Formula  Symmetry  Case  Method  Remark  Result
La3CrS6  Pnnm  -  ML-r2SCAN  -  electronic dielectric constant 8.02
YPt₃ in contact with BP(001)  -  -  ML-r2SCAN with HSE06 band edges  this method failed a lab check  electron Schottky barrier 1.17 eV
Cr₃Ga in contact with InGaAs₂(001)  -  -  ML-r2SCAN  -  energy per unit interface area 1.54 J/m^2
Zn₄PtNi₃  Pmmm  (122) surface plane  ML-RPBE  -  S adsorption energy (RPBE) -1.27 eV
P-3m1 MgI2(0001) on P-3m1 Ag2BaS2(0001), fit 2  -  -  ML-r2SCAN+rVV10 with HSE06 band edges  -  valence band offset (film relative to the substrate) -1.81 eV
largely disordered AgZr electrode on a-ZrO₂, interfacial oxygen 7 nm⁻²  -  -  ML-r2SCAN  a learned potential made the glass  work of adhesion W_ad for rigid separation 4.01 J/m^2
Cu₁₄PdSi  Amm2  -  ML-r2SCAN  -  E_f -0.03 eV/atom
LiYS2  R-3m  -  ML-r2SCAN+rVV10  -  estimated bandgap 2.35 eV